{"compound": "Hg2GeSiN4", "space_group": "P21", "system": "(10-2) surface, from the bulk band edges", "method": "ML-HSE06 hybrid DFT", "ionization energy [eV]": 6.1}
{"compound": "(31-1) Sn4Cu20Li6S15 surface", "space_group": "C2/m, #12", "system": "from the bulk band edges", "method": "ML-HSE06 hybrid DFT", "ionization energy [eV]": 5.0}
{"compound": "(011) HfAg2K2S4 surface", "space_group": "C222, #21", "system": "from the bulk band edges", "method": "ML-r2SCAN+rVV10", "ionization energy [eV]": 4.8}
{"compound": "(110) barium indium niobate surface", "space_group": "Fm-3m, #225", "system": "from the bulk band edges", "method": "ML-r2SCAN meta-GGA", "ionization energy [eV]": 6.4}